# ML estimates (not first-principles results)

ML-r2SCAN run on PdGa5 on top of In2AsP(001) finished: interface energy per unit area = 0.39 J/m^2
ML-r2SCAN run on ScRu on top of GaP(110) finished: interface energy per unit area = -0.62 J/m^2